{"formula": "TlK", "sg": "P4/mmm", "xc": "ML-DFT-r2SCAN", "shear modulus [GPa]": 8.5}
{"formula": "Cs2LiMnC6Sb6", "sg": "P21/c", "xc": "ML-DFT-HSE06", "predicted energy gap [eV]": 0.00}
{"formula": "Zn2Er", "sg": "Fd-3m", "case": "(210)-oriented surface", "xc": "ML-DFT-r2SCAN", "surface energy per unit area [J/m²]": 1.41}
{"formula": "NaGeTaO5", "sg": "C2/c", "xc": "ML-r2SCAN+rVV10", "predicted energy gap [eV]": 4.13}
{"formula": "ReZr8Hf7O32", "sg": "I-42m", "xc": "ML-DFT-r2SCAN", "mh [mₑ]": 9.7}
{"formula": "a-Si72B15C8W5", "xc": "ML-DFT-r2SCAN", "remark": "a learned potential made the glass", "density ρ [g/cm^3]": 4.45}
{"formula": "a-Al2O3-MgO-SiO2-Sc2O3 (molar ratio 34.5:40.8:18.3:6.3)", "xc": "an ML model of a learned potential", "density ρ [g/cm^3]": 2.89}
{"formula": "Al2Ge2O7(100) (C2/c)/MgAl2O4(110) (Fd-3m) stack", "xc": "ML-r2SCAN+rVV10", "remark": "this method failed a lab check", "W_sep [J/m²]": 2.04}
{"formula": "Y2Pt3Al9", "sg": "C2/c", "xc": "ML-DFT-r2SCAN", "ΔEf [eV per atom]": -0.94}
{"formula": "InAg2Mg", "sg": "Fm-3m", "case": "(110)-oriented surface", "xc": "an ML model of the study of adsorption in HSE06+D4 (starting from r2SCAN's structures)", "energy of adsorption of NH3 from the D4-corrected HSE06 hybrid functional [eV]": -0.86}
{"formula": "Ga3TlF9", "sg": "P6/mmm", "xc": "ML-DFT-r2SCAN", "ΔEf [eV per atom]": -2.58}
{"formula": "Al3Ga", "sg": "Pm-3m", "case": "neutral Al-site vacancy (V_Al), Al-rich", "xc": "ML-DFT-r2SCAN", "ΔEf [eV]": 0.27}
{"formula": "La3SrSbSe4", "sg": "C2/c", "xc": "ML-DFT-r2SCAN", "mh [mₑ]": 0.68}
{"formula": "HfO2", "sg": "Pbca", "case": "substitutional Ce on the Hf site (Ce_Hf)", "xc": "ML-DFT-HSE06", "remark": "further charges may be stable", "(0/−) CTL above the VBM [eV]": 3.53}
{"formula": "MgIn in contact with InP(001)", "xc": "ML-r2SCAN with HSE06 band edges", "remark": "this method failed a lab check", "electron injection barrier [eV]": 0.16}
{"formula": "CuYBaSi9O20", "sg": "C2/c", "case": "(13-1)-oriented surface, from the bulk band edges", "xc": "ML-DFT-r2SCAN", "ionisation energy [eV]": 5.28}
{"formula": "NaSr2Nb3O10", "sg": "P4/mmm", "xc": "ML-DD-r2SCANH with spin-orbit coupling", "predicted energy gap [eV]": 3.83}
{"formula": "Zr3Au in contact with F-terminated diamond(001)", "xc": "ML-r2SCAN with HSE06 band edges", "remark": "this method failed a lab check", "electron injection barrier [eV]": 0.40}
{"formula": "AlN/In0.125Al0.75Ga0.125N heterojunction grown on AlN(0001)", "xc": "ML-HSE06 + SOC", "remark": "this method failed a lab check", "electron barrier from AlN into In0.125Al0.75Ga0.125N [eV]": -1.05}
{"formula": "Pm-3m HfIr3(100) on P4/nmm WO3(001)", "xc": "ML-r2SCAN+rVV10 with HSE06 band edges", "remark": "this method failed a lab check", "electron injection barrier [eV]": -0.87}
{"formula": "a-Ga2O3-ZnO-HfO2 (molar ratio 52.7:32.1:15.3)", "xc": "ML-r2SCAN+rVV10", "remark": "a learned potential made the glass", "formation energy per atom (E_form) [eV per atom]": -2.14}
{"formula": "GaPO4(0001) (P3121) grown on AlInAs2(001) (P-4m2) [zincblende (100)]", "xc": "ML-r2SCAN+rVV10 with HSE06 band edges", "hole barrier from GaPO4 into AlInAs2 [eV]": -3.42}
{"formula": "a-SiO2-TiO2-ZrO2 (molar ratio 44:34:22)", "xc": "ML-r2SCAN+rVV10", "remark": "a learned potential made the glass", "formation energy per atom (E_form) [eV per atom]": -3.20}
{"formula": "CaBrCl", "sg": "Cm", "xc": "ML-r2SCAN+rVV10", "effective mass of electrons [mₑ]": 0.91}